These notes report only estimates from a machine-learned model of what the named methods would give, not calculations or measurements. Some random noise has been added.

For a Nb_Ge-Nb_Ge pair in diamond-cubic Ge (Fd-3m), the binding energy (positive means attraction) for neutral defects expected from ML-HSE is 0.76 eV.
[ML-HSE] The total binding energy (energy released on assembling the neutral cluster from isolated neutral defects) for a cluster of three Sn and one As substituted next to a vacancy in diamond cubic silicon (Fd-3m) is 4.1 eV.
Entry for Li in an interstitial position complexed with a substitutional Sb atom in α-germanium: ML-HSE association energy (neutral pair from neutral constituents, energy released on pairing) = 0.02 eV.
According to ML-HSE, the E_bind for neutral pair from neutral constituents (positive means attraction) for Pd on Ge's site next to interstitial Ag in zinc-blende SiGe (F-43m, an ordered alloy) equals 1.6 eV.
The ML-HSE association energy for neutral defects (energy cost of separating the pair) for S(Si)-Ag(Ge) in zinc-blende Si0.5Ge0.5 (an ordered alloy) is about 2.0 eV.
Entry for a hydrogen–platinum defect pair (H_{i}–Pt_{Ge}) in diamond-cubic germanium: ML-HSE binding energy (positive if they attract) (between neutral defects) = about 1.6 eV.
Modelling a cluster of one Be substituted next to a vacancy in diamond-cubic Ge (Fd-3m) after capturing Cl at an interstitial site with ML-HSE, one finds that the trap binding energy (last interstitial only, all species neutral, positive if trapped) is about 3.32 eV.
In the case of the complex formed by interstitial Cu and Cd on the Ge site in zincblende SiGe (ordered alloy structure), the binding energy (positive if they attract) (between neutral defects) from ML-HSE is 1.5 eV.
At the ML-HSE level, the total binding energy (fully separated minus clustered, neutral charge states throughout) for a complex of one vacancy and three Sn and one Mg on adjoining lattice sites in diamond-cubic Ge (Fd-3m) is about 3.45 eV.
If ML-HSE is used for the defect in Ge made by adding interstitial Au to a dopant-vacancy complex of composition InV, the resulting attachment energy (one extra neutral interstitial joining a neutral cluster, positive if bound) is about 3.9 eV.
Within ML-HSE, the binding energy E_b (neutral pair from neutral constituents, positive if bound) for a Pd substitutional neighboring Mo in an interstitial position in diamond-cubic germanium (No. 227) comes to about 1.9 eV.
ML-HSE predicts the interstitial binding energy (relative to the existing neutral cluster and a distant neutral interstitial, positive if bound) for diamond cubic Si containing O at an interstitial site attached to the vacancy-dopant cluster In4V to be 1.07 eV.
If ML-HSE is used for Bi on Ge's site next to interstitial B in diamond-cubic Ge (Fd-3m), the resulting Eb (isolated defects minus complex) for neutral pair from neutral constituents is about 0.32 eV.
At the ML-HSE level, the incremental binding energy (separate cluster and interstitial minus the combined complex, all neutral) for Ge containing an extra N atom between lattice sites attached to a vacancy decorated with one C on adjacent substitutional sites is 3.2 eV.
The ML-HSE prediction for the pairing energy (energy cost of separating the pair) for neutral pair from neutral constituents of Cr in an interstitial position adjacent to Pt in an interstitial position in diamond-cubic germanium is about 1.23 eV.
As for a monovacancy with two Bi substituted in its first shell in Si after capturing one Au atom in an interstitial position, the trapping energy (energy released when the neutral cluster binds one more neutral interstitial) with ML-HSE comes out at about 3.4 eV.
In ML-HSE, the complex binding energy (neutral defects, > 0 is attractive) associated with a platinum–manganese defect pair (Pt(Si)–Mnᵢ) in diamond cubic elemental silicon (Fd3̄m) is 1.5 eV.
